Estimates, from a fitted model

# ML-estimated elastic constant C13 [gigapascals]; ML-estimated Debye temperature θ_D [K]
CuRb₂S₂ is 14.6 192